Output of a DFT surrogate for known or invented materials (not simulated directly):

crystal & space group & case & method & remark & result \\
\hline
Co$_6$Mg$_5$Sn$_6$ & C2/m, monoclinic & Co/Sn site exchange, charge: 0 & ML-r2SCAN & - & total energy change on exchanging the positions of two nearby atoms 1.2 eV \\
PdSc$_6$Zr$_2$ & P$\bar{6}$2m, hexagonal & - & ML-r2SCAN & - & estimated band-gap energy 0.0 eV \\
Si$_{0.54}$Ta$_{0.3}$Ge$_{0.1}$Nb$_{0.06}$O$_{2.18}$ glass & - & - & ML-r2SCAN+rVV10 & a learned potential made the glass & formation energy E$_f$ -2.8 eV atom⁻¹ \\
GePd2S4 & P21/m & F on S's site & ML-HSE06 & further charges may be stable & (+1/0) CTL above the VBM 1.2 eV \\
amorphous Ta57Ge35Ba8 oxide & - & - & ML-r2SCAN+rVV10 & a learned potential made the glass & material density 6.3 g/cc \\
La$_{0.64}$Hf$_{0.32}$Te$_{0.04}$O$_{1.68}$ glass & - & - & ML-r2SCAN & a learned potential made the glass & total dielectric constant (electronic + ionic) 24 \\
CaGa$_2$Mg$_3$Pt$_2$ & P3m1, trigonal & - & ML-r2SCAN & - & shear modulus 39 GPa \\
CdSe/In$_{0.5625}$Ga$_{0.4375}$As heterostructure grown on InP(001) & - & - & ML-HSE06 with spin–orbit coupling & this method failed a lab check & conduction band lineup (In$_{0.5625}$Ga$_{0.4375}$As measured from CdSe) 0.0 eV \\
CdMg$_6$O$_8$Zn & P4/mmm, tetragonal & - & ML-r2SCAN & - & static ε$_r$ 14 \\
AlSiHfO$_x$N$_y$ glass (Al:Si:Hf = 59:26:15, O:N = 65:35) & - & - & ML-r2SCAN+rVV10 & a learned potential made the glass & Young's modulus E 167 GPa \\
Ge3As2Se3 & P4/mmm & - & ML-r2SCAN+rVV10 & - & estimated band-gap energy 0.0 eV \\
AsNbO$_6$Sr$_2$ & I4$_1$/amd, tetragonal & - & ML-r2SCAN & - & B$_0$ 98 GPa \\
YAlO$_3$/PbZr$_{0.5}$Ti$_{0.5}$O$_3$ heterostructure grown on BaHf$_{0.75}$Ti$_{0.25}$O$_3$(001) & - & - & an ML model of a dielectric-dependent hybrid with spin–orbit coupling & this method failed a lab check & valence band lineup (YAlO$_3$ measured from PbZr$_{0.5}$Ti$_{0.5}$O$_3$) -0.9 eV \\
AlAuZn$_{14}$ & Pmmn, orthorhombic & - & ML-r2SCAN & - & estimated band-gap energy 0.0 eV \\
a-Hf$_{0.9}$Nd$_{0.1}$O$_{2.4}$–4H-SiC interface & - & - & ML-r2SCAN with hybrid band edges & a learned potential made the glass; this method failed a lab check; 4f levels left out & conduction-band offset ΔE$_c$ (Hf$_{0.9}$Nd$_{0.1}$O$_{2.4}$ minus 4H-SiC) 0.9 eV \\
LaGaO$_3$/Ba$_{0.5}$Sr$_{0.5}$TiO$_3$ heterostructure grown on LaAlO$_3$(001) & - & - & an ML model of a dielectric-dependent hybrid with spin–orbit coupling & this method failed a lab check & conduction band lineup (Ba$_{0.5}$Sr$_{0.5}$TiO$_3$ measured from LaGaO$_3$) -2.1 eV \\